Properties predicted by machine learning.

According to ML-r2SCAN meta-GGA, rhombohedral CdB$_2$O$_4$ (cadmium metaborate) (space group No. 166) has an electron effective mass of 0.51 mₑ.

According to ML-HSE06+SOC, the junction between In$_{0.625}$Ga$_{0.375}$As$_{0.875}$P$_{0.125}$ and CdS$_{0.625}$Se$_{0.1875}$Te$_{0.1875}$ on a (001) In$_{0.375}$Ga$_{0.625}$As substrate (remark: this method failed a lab check) has an E$_v$(first layer) - E$_v$(second layer) of 0.65 eV.

According to ML-r²SCAN+rVV10 with HSE06 band edges, P4/mmm CoPt(001) on Pnma CuSbS$_2$(001) (remark: this method failed a lab check) has a φ$_{Bn}$ of 0.64 eV.

According to an ML model of the study of adsorption in HSE06 (starting from r²SCAN's structures), the cubic MgFeRhIr(100) surface (space group No. 216) has an adsorption energy E$_{ads}$ of O at the HSE06 level of -0.34 eV.